- Sc4ZnFe3NiIr3Rh2 (P-4m2): ML-r2SCAN position of the reflectivity dip 463 nm
- molybdomenite (PbSeO3): ML-r2SCAN max. polar LO freq. 802 1/cm
- C8H18Br2Cu2S2 (P21/c): ML-r²SCAN+rVV10 C44 10 GPa
- CeAg2O3 (Cmmm), temperature: 300 K: ML-r2SCAN heat-capacity-weighted anharmonic phonon linewidth as a percentage of frequency 5.9